MnCd₃Se₃O₁₁ (Pnma, #62) / ML-r2SCAN / hole effective mass 11 mₑ
Cs₂MgAg₂(SCN)₆·2H₂O (P2₁/c, #14) / ML-r2SCAN+rVV10 / hole effective mass 5 mₑ
TlHgS (Immm, #71) / ML-r2SCAN+rVV10 / hole effective mass 0.4 mₑ
AcCuAsH (P3m1, #156) / ML-r2SCAN / hole effective mass 0.3 mₑ
Na₂HSbO₄·H₂O (P1̄, #2) / ML-r2SCAN / hole effective mass 17 mₑ
AgCdCl₃ (C2/m, #12) / ML-r2SCAN+rVV10 / hole effective mass 2.8 mₑ
LiBiCu₂O₄ (P4/nmm, #129) / ML-r2SCAN / hole effective mass 1.6 mₑ
BaMnZn₂S₂O₂ (P1̄, #2) / ML-r2SCAN / hole effective mass 4 mₑ